Machine-learning estimates for known or invented materials.

formula  method  result
InAs/InAlP (68.75% In) interface, pseudomorphic on InP(001)  ML-HSE06 with spin–orbit coupling  predicted Eg(InAs) 0.33 eV
In0.125Ga0.875P/In0.5625Ga0.4375P on In0.3125Ga0.6875As(110)  ML-HSE06 with spin–orbit coupling  predicted Eg(In₀.₁₂₅Ga₀.₈₇₅P) 1.2 eV
InAlN (18.75% In)/In₀.₁₈₇₅Al₀.₃₇₅Ga₀.₄₃₇₅N interface, pseudomorphic on GaN(0001)  ML-HSE06 with spin–orbit coupling  predicted Eg(In₀.₁₈₇₅Al₀.₈₁₂₅N) 3.8 eV
In0.0625Al0.125Ga0.8125N/ZnO on In0.3125Al0.6875N(0001)  ML-HSE06 with spin–orbit coupling  predicted Eg(In₀.₀₆₂₅Al₀.₁₂₅Ga₀.₈₁₂₅N) 3.0 eV
SiSn (3.125% Sn)/MgS interface, pseudomorphic on Zn₀.₆₂₅Cd₀.₃₇₅S(001)  ML-HSE06 with spin–orbit coupling  predicted Eg(Si₀.₉₆₈₇₅Sn₀.₀₃₁₂₅) 1.1 eV
GaAsSb (68.75% Sb)/AlGaSb (93.75% Al) interface, pseudomorphic on InAs(001)  ML-HSE06 with spin–orbit coupling  predicted Eg(GaAs₀.₃₁₂₅Sb₀.₆₈₇₅) 0.36 eV
In0.25Ga0.75As0.6875Sb0.3125/GaAs0.5Sb0.5 on GaSb(001)  ML-HSE06 with spin–orbit coupling  predicted Eg(In₀.₂₅Ga₀.₇₅As₀.₆₈₇₅Sb₀.₃₁₂₅) 0.22 eV
GaAsSb (81.25% Sb)/AlAsSb (56.25% Sb) interface, pseudomorphic on InP(001)  ML-HSE06 with spin–orbit coupling  predicted Eg(GaAs₀.₁₈₇₅Sb₀.₈₁₂₅) 0.6 eV